CdY2O4 [Fd-3m], at 300 K
functional: ML-DFT (r2SCAN)
isochoric heat capacity: 2.24 MJ/(m³ K)

Sc4Cu5Ag [P4/mmm]
functional: ML-DFT (r2SCAN)
absorption of a small sphere in water (700 to 1350 nm): 7.37 μm²/μm³

Ba2PdIn2 [C2/m]
functional: ML-DFT (r2SCAN)
elastic constant (C66): 12.1 GPa

Ba3IF5 [P4/nmm]
functional: ML-DFT (r2SCAN)
r2SCAN gap without the coupling: 5.04 eV